Rough figures, taken from calculations and perturbed at random

Calculations on a single Y atom replacing Zr paired with W occupying one Hf site at nearest-neighbour distance in HfZrO4 (Pc) (an ordered alloy) with approximate HSE06 yield a thermodynamic -2/-3 level above the valence band of 5.07 eV.
Calculations on interstitial O with charge -2 in Si3N4 (P63/m) (β-phase) with approximate HSE06 yield a hopping barrier for long-range diffusion (along [0 0 1]) of 0.63 eV.
With approximate HSE06, we obtain for a single N atom replacing O next to the Sc monovacancy in cubic Sc2O3 (Ia-3) a binding energy associated with N_O(0) + v_Sc(0) → N_O–v_Sc(0) of 4.36 eV.
With approximate HSE06, we obtain for the nearest-neighbour pair of Si substituting for Hf and an interstitial Cu atom in monoclinic HfO2 (P21/c) a transition level above valence band (+2/+1) of 2.33 eV.
With approximate HSE06, we obtain for a complex of the C_i defect and Zn at a site normally held by Si at nearest-neighbour separation in silicon (remark: Zn_Si–C_i can rearrange into a lower defect) a fixed-charge binding energy for Zn_Si(-2) + C_i(0) → Zn_Si–C_i(-2) of 0.62 eV.
Calculations on Fe occupying one Ga site and one In atom in place of a host Ga atom on neighbouring sites in hexagonal GaN with approximate HSE06 yield a binding energy with the Fermi level at mid-gap of 0.06 eV.
Calculations on the nearest-neighbour pair of one Si atom in place of a host Hf atom and N substituting for O in HfSiO4 (I41/amd) with approximate HSE06 yield an association energy for N_O(+1) + Si_Hf(0) → N_O–Si_Hf(+1) of 1.65 eV.
With approximate HSE06, we obtain for the Al vacancy beside N at an O site in α-Al2O3 (remark: N_O–v_Al can rearrange into a lower defect; v_Al can rearrange into a lower defect) a stabilization energy of the pair in N_O(0) + v_Al(0) → N_O–v_Al(0) of 3.35 eV.
Calculations on Zr replacing an Y atom next to a H atom at an interstitial site in C-type Y2O3 with approximate HSE06 yield an energy of the +2/0 transition above the valence band top of 3.24 eV.
Calculations on the nearest-neighbour pair of As on the Ge sublattice and one As atom in place of a host Ge atom in rutile GeO2 with approximate HSE06 yield a binding energy evaluated at mid-gap of -0.29 eV.
With approximate r2SCAN, we obtain for Re migration by the vacancy mechanism in Ir (Fm-3m) (fcc, on Ir's site, paired with a vacancy of Ir) a migration barrier (in all three dimensions) of 3.27 eV.
With approximate HSE06, we obtain for substitutional Cl on the O sublattice next to a N atom occupying an O site in Cu2O (Pn-3m) (remark: Cl_O–N_O(-1) has rearranged away from the named sites; Cl_O–N_O can rearrange into a lower defect) a thermodynamic 0/-1 level above the valence band of 2.21 eV.
Calculations on the Hf_Ti–V_Ti complex in the -4 charge state in TiO2 (rutile) with approximate r2SCAN yield a long-range migration barrier (along [0 0 1]) of 1.98 eV.
With approximate HSE06, we obtain for Li on Al's site next to Ti on Al's site in wurtzite AlN a binding energy (positive if they attract) (between neutral defects) of 3.36 eV.
With approximate r²SCAN, we obtain for interstitial vanadium diffusion in bulk 2H-molybdenum disulfide (doubly positive, unpaired electrons: 3) (remark: r2SCAN's barrier changed by -0.14 eV from the smaller supercell to the larger, so it may not be converged in the cell's size) a migration energy barrier Em parallel to the (0 0 1) plane of 1.3 eV.
With approximate r2SCAN, we obtain for N_int, q = +1 in BAs (F-43m) (zinc-blende) a kinetic barrier to long-range diffusion (in all three dimensions) of 1.27 eV.